Sb2Te3 (C2/m), Tm replacing Sb (TmSb), in the growth regime where the defect forms most readily
functional: ML-r2SCAN+rVV10 with HSE06 band edges
remark: further charges may be stable
midgap formation energy: 0.25 eV

ZrCo4Zn2 (P4_2/mnm)
functional: ML-DFT-r2SCAN
plasma frequency ω_p: 3.71 eV

Nd2Dy4Se6S3 (P-1)
functional: ML-DFT-r2SCAN
κ_L (avg., isotopically pure, 300 K, r2SCAN-BTE): 1.91 W m⁻¹ K⁻¹

stack of two NbFeTe3 monolayers
functional: ML-r2SCAN+rVV10
remark: this method failed a lab check
work of separation: 0.336 J/m2

ZrO2(111) (baddeleyite structure)–K(110) interface
functional: ML-r2SCAN+rVV10 with HSE06 band edges
Schottky barrier Φ_n: 0.32 eV

amorphous SiO2/HfO2 with a mixed-oxide dipole layer (50% La, 50% Tm)
functional: ML-DFT-r2SCAN
remark: a learned potential made the glass; this method failed a lab check; the HfO2 is largely crystalline
Vth change: -0.456 V

PdTe2 on AlGaN2(000-1)
functional: ML-DFT-r2SCAN
interfacial energy per unit area (γ_int): 1.86 J/m2

FrCs3Dy4Te8 (P-1)
functional: ML-HSE06+D3
remark: 4f levels left out
estimated electronic band gap: 1.92 eV

Zr5Ag4Al (P4/mmm)
functional: ML-DFT-r2SCAN
shear modulus: 34.9 GPa

Ca3Ag3Pt (C2/m), (20-1) surface
functional: ML-DFT-r2SCAN
surface energy: 0.65 J/m2

Tl solute in Cu at 750 K
functional: ML-DFT-r2SCAN
Gibbs energy of GB segregation: -0.73 eV

Si-B-O-N glass (cation ratio Si:B = 96:4, N/(N+O) = 0.79)
functional: ML-r2SCAN+rVV10
remark: a learned potential made the glass
density: 2.92 g/cm³

MgCd2Te2Se (Cmc2_1), (110) surface
functional: ML-r2SCAN+rVV10
VBM depth below vacuum: 6.00 eV

MgPt4CuGa2 (Ama2)
functional: ML-DFT-r2SCAN
bulk modulus B: 180 GPa

Sn2Te3 (C2)
functional: ML-DFT-r2SCAN
shear modulus: 6.5 GPa

Ga–As–Sb–Te glass (11 at.% Ga, 27 at.% As, 18 at.% Sb and 44 at.% Te)
functional: ML-r2SCAN+D3
remark: a learned potential made the glass
E_form: -0.03 eV atom⁻¹

Rb5AgO2(GeO3) (Pmm2)
functional: ML-DFT-HSE06
estimated electronic band gap: 2.88 eV

bcc V(110)/monoclinic SrBi2O4(100) interface
functional: ML-r2SCAN+rVV10 with HSE06 band edges
remark: this method failed a lab check
Schottky barrier Φ_n: 0.27 eV

MnCrSn (F-43m), (331) surface
functional: ML-DFT-r2SCAN
surface energy: 1.22 J/m2

largely disordered BeMo on amorphous HfSiO4
functional: ML-DFT-r2SCAN
remark: a learned potential made the glass
rigid work of separation: 2.11 J/m2

Hf2VGe2 (P4/mbm), (201) surface
functional: ML-DFT-r2SCAN
work function: 4.27 eV

GeOsSe (Pmn21), (110) surface
functional: ML-r2SCAN+rVV10
VBM depth below vacuum: 4.94 eV

cubic Ir(100)/InSe(0001) [P-6m2] interface
functional: ML-r2SCAN+rVV10 with HSE06 band edges
remark: this method failed a lab check
Schottky barrier Φ_n: 0.26 eV

CaCu4Ge (F-43m)
functional: ML-DFT-r2SCAN
shear modulus: 44.4 GPa

cubic SrO(100) grown on TiO2(100) [P4_2/mnm]
functional: ML-r2SCAN+rVV10 with HSE06 band edges
VBO (SrO relative to TiO2): 2.24 eV

ZrOS (P4/nmm)
functional: ML-DFT-r2SCAN
electronic contribution to the dielectric constant: 9.2

CaZn3O4 (Ama2)
functional: ML-r2SCAN+U
estimated electronic band gap: 1.79 eV

fcc Ag(111)/rhombohedral RbErS2(0001) interface, fit 2
functional: ML-r2SCAN+rVV10 with HSE06 band edges
remark: this method failed a lab check; 4f levels left out
Schottky barrier Φ_n: 2.99 eV

Mn7Co2Si3B (P6_3/mcm), (10-13) surface
functional: ML-DFT-r2SCAN
surface energy: 1.97 J/m2

C2/c Bi2Se3O10(100) on Fd-3m Ge(111)
functional: ML-r2SCAN+rVV10 with HSE06 band edges
VBO (Bi2Se3O10 relative to Ge): -3.59 eV

single-layer arsenene in contact with Ti(0001)
functional: ML-r2SCAN+rVV10 with HSE06 band edges
remark: this method failed a lab check
Schottky barrier Φ_n: 1.14 eV

S2MoSi2 (P4/mbm)
functional: ML-DFT-r2SCAN
shear modulus: 58 GPa